A machine-learned model estimated all of the following values to approximate the stated functional; they are not calculations or measurements. Some random noise has been added.

We consider the 1NN complex of Cr occupying one Si site with the Nb_Si substitutional defect in Si (Fd-3m), for which the ML-HSE06 binding energy (neutral pair relative to its separate neutral parts, positive if bound) is 2.7 eV.
If ML-HSE06 is used for Nb at an interstitial site next to As at a site normally held by Ge in Ge, the resulting pair binding energy (energy of the isolated neutral defects minus that of the neutral pair) is 0.67 eV.
Within ML-HSE06, the sequential binding energy (energy with which the preformed neutral cluster holds one further neutral interstitial) for a vacancy decorated with three Mg on adjacent substitutional sites in germanium after capturing a single Co interstitial comes to 1.93 eV.
According to ML-HSE06, the neutral complex binding energy for one O atom in an interstitial position and an interstitial Na atom in adjacent positions in the SiGe, ordered as zinc blende (the real alloy is random) lattice equals 1.4 eV.
The ML-HSE06 value of the interstitial trapping energy for Mo at an interstitial site added to a vacancy with one S on neighbouring lattice sites in silicon (remark: all defects neutral) is 2.9 eV.
Evaluating the sequential binding energy (energy with which the preformed neutral cluster holds one further neutral interstitial) for a single Al interstitial held at the vacancy-dopant cluster NV in Ge (Fd-3m) with ML-HSE06 gives about 5.5 eV.
ML-HSE06 | Mn at a site normally held by Ge in the first coordination shell of an interstitial Zr atom in Ge | neutral complex binding energy | 2.6 eV
Applied to substitutional W adjacent to a single Fe atom replacing Ge in Ge, ML-HSE06 gives the neutral-pair binding energy (positive when the pair is more stable than its separate neutral parts) as 1.5 eV.
Going by ML-HSE06, the neutral-state binding energy for the nearest-neighbour pair of the Cu interstitial and Na occupying one Ge site in SiGe, ordered as zinc blende (the real alloy is random) should be about 2.6 eV.
For the defect-pair binding energy of the 1NN complex of an interstitial Al atom with a substitutional Sr atom in silicon (remark: all defects neutral), ML-HSE06 yields 2.9 eV.
